These calculated values have been blurred a little, so none is exact

Q: What does approximate HSE06 give for the O interstitial next to Ti substituting for Ga in β-Ga2O3?
A: The thermodynamic +2/+1 level above the valence band is 0.8 eV.